# Values estimated by a neural network for possibly hypothetical materials (not simulated directly)

- P6/mmm YGa2(10-11) on P-3m1 ZrSe2(0001): ML-r2SCAN+rVV10 with HSE06 band edges (remark: this method failed a lab check) electron injection barrier 0.16 eV
- P63/mmc Zr(0001) on Cmc21 Bi2SiO5(100): ML-r2SCAN+rVV10 with HSE06 band edges (remark: this method failed a lab check) electron injection barrier 1.14 eV
- rhombohedral Bi(01-12) on cubic Li2Se(110): ML-r2SCAN+rVV10 with HSE06 band edges (remark: this method failed a lab check) electron injection barrier 1.91 eV
- WC-type MoP(10-10) on cubic ScNiSb(110): ML-r2SCAN+rVV10 with HSE06 band edges (remark: this method failed a lab check) electron injection barrier 0.13 eV
- Im-3m Ta(110) on I-42d AgAlTe2(103), fit 4: ML-r2SCAN+rVV10 with HSE06 band edges (remark: this method failed a lab check) electron injection barrier 1.12 eV
- hexagonal Zr(10-10) on mullite-type Bi2Al4O9(010): ML-r2SCAN+rVV10 with HSE06 band edges (remark: this method failed a lab check) electron injection barrier 0.51 eV
- hexagonal WN(10-10) on rhombohedral RbLuSe2(0001): ML-r2SCAN+rVV10 with HSE06 band edges (remark: this method failed a lab check) electron injection barrier 2.74 eV
- fcc Cu(110) on monoclinic YTaO4(001): ML-r2SCAN+rVV10 with HSE06 band edges (remark: this method failed a lab check) electron injection barrier 0.97 eV
- hcp Tl(0001) on trigonal SrMg2As2(0001): ML-r2SCAN+rVV10 with HSE06 band edges (remark: this method failed a lab check) electron injection barrier 0.97 eV
- Pm-3m ZrIr3(100) on Fm-3m SrO(100): ML-r2SCAN+rVV10 with HSE06 band edges (remark: this method failed a lab check) electron injection barrier 1.61 eV
- monoclinic Ni3Sn4(001) on tetragonal MgH2(101): ML-r2SCAN+rVV10 with HSE06 band edges (remark: this method failed a lab check) electron injection barrier 1.75 eV
- Pm-3m FeCo(110) on P-3m1 TiS2(0001): ML-r2SCAN+rVV10 with HSE06 band edges (remark: this method failed a lab check) electron injection barrier 0.25 eV
- cubic ScS(100) on trigonal TiS2(0001): ML-r2SCAN+rVV10 with HSE06 band edges (remark: this method failed a lab check) electron injection barrier 0.23 eV
- cubic PtAl(100) on rhombohedral Sb2Te3(0001): ML-r2SCAN+rVV10 with HSE06 band edges (remark: this method failed a lab check) electron injection barrier -0.18 eV
- Fm-3m NdSe(100) on P-3m1 MgBe2N2(10-11): ML-r2SCAN+rVV10 with HSE06 band edges (remark: this method failed a lab check; 4f levels left out) electron injection barrier 2.77 eV
- tetragonal Sn(100) on trigonal GeO2(10-10): ML-r2SCAN+rVV10 with HSE06 band edges (remark: this method failed a lab check) electron injection barrier 1.67 eV
- Pm-3n Mo3Ge(100) on P-1 HfZrO4(101) [baddeleyite (-101)], fit 3: ML-r2SCAN+rVV10 with HSE06 band edges (remark: this method failed a lab check) electron injection barrier 1.40 eV
- Pm-3m SrMg(100) on Fm-3m Cs2PbCl6(100): ML-r2SCAN+rVV10 with HSE06 band edges (remark: this method failed a lab check) electron injection barrier 0.28 eV
- bcc Mo(110) on enargite Cu3AsS4(110): ML-r2SCAN+rVV10 with HSE06 band edges (remark: this method failed a lab check) electron injection barrier 0.49 eV
- tetragonal TiAl3(001) on rhombohedral KTbS2(0001): ML-r2SCAN+rVV10 with HSE06 band edges (remark: this method failed a lab check; 4f levels left out) electron injection barrier 2.92 eV
- Fd-3m TiW(110) [bcc (110)] on R-3m Bi2GeTe4(0001): ML-r2SCAN+rVV10 with HSE06 band edges (remark: this method failed a lab check) electron injection barrier -0.34 eV
- hexagonal Ti(10-11) on cubic CoAl2O4(110): ML-r2SCAN+rVV10 with HSE06 band edges (remark: this method failed a lab check) electron injection barrier 2.36 eV
- monoclinic NbAs2(20-1) on trirutile ZnSb2O6(101): ML-r2SCAN+rVV10 with HSE06 band edges (remark: this method failed a lab check) electron injection barrier -0.21 eV
- P213 PtAl(100) on Fm-3m Na2Se(111), fit 2: ML-r2SCAN+rVV10 with HSE06 band edges (remark: this method failed a lab check) electron injection barrier 0.88 eV